Predictions of a model fitted to DFT for possibly hypothetical materials (not first-principles results):

Mo3Si/c-BN(110) stack | ML-r2SCAN | interface energy: 3.97 J/m²
HfB2/Ga2AsP(001) stack | ML-r2SCAN | interface energy: 1.69 J/m²